Estimates for ideal, clean interfaces

## Fm-3m PmPo(100) on P-6m2 NbN(10-12)
surrogate r²SCAN+rVV10 results
work of separation per unit area: 2.29 J/m^2

## Al(001) on In2O3(11−20) (corundum structure)
surrogate r²SCAN+rVV10 results
remark: this method failed a lab check: a work of adhesion's change between two substrates
interface separation energy: 2.48 J/m^2

## Fm-3m NdSb(100) on Fm-3m Ag(110)
surrogate r²SCAN+rVV10 results
work of separation per unit area: 1.22 J/m^2

## Pnma LaYO$_{3}$ (100) with a Pnma Na$_{2}$S$_{5}$ (110) overlayer
surrogate r²SCAN+rVV10 results
work of separation per unit area: 0.75 J/m^2

## Pt (001)/LaGaO$_{3}$ (100)
surrogate r²SCAN+rVV10 results
remark: this method failed a lab check: a work of adhesion's change between two substrates
interface separation energy: 1.8 J/m^2

## Pm-3m CoAl(110) on P63/mcm Sc5Ge3(0001)
surrogate r²SCAN+rVV10 results
work of separation per unit area: 2.73 J/m^2

## P-3m1 SrZn$_{2}$P$_{2}$ (10-11) with a P6/mmm NbB$_{2}$ (0001) overlayer
surrogate r²SCAN+rVV10 results
remark: this method failed a lab check: work of separation
work of separation per unit area: 2.1 J/m^2

## Fm-3m TiC(100) on P6/mmm NdGa2(0001)
surrogate r²SCAN+rVV10 results
work of separation per unit area: 2.31 J/m^2

## R-3m NaHoS$_{2}$ (0001) with an I-42d ZnSnP$_{2}$ (110) overlayer
surrogate r²SCAN+rVV10 results
work of separation per unit area: 0.29 J/m^2

## R-3m NaInS$_{2}$ (10-14) with a P-43m Cu$_{3}$VSe$_{4}$ (100) overlayer
surrogate r²SCAN+rVV10 results
work of separation per unit area: 0.79 J/m^2

## Fm-3m Co2MnSi(110) on I-42d ZnCN2(110)
surrogate r²SCAN+rVV10 results
remark: this method failed a lab check: work of separation
work of separation per unit area: 0.87 J/m^2

## Al (111)/B-terminated ScB$_{2}$ (0001)
surrogate r²SCAN+rVV10 results
remark: this method has passed no lab check, and failed one on pairs that react
interface separation energy: 3.65 J/m^2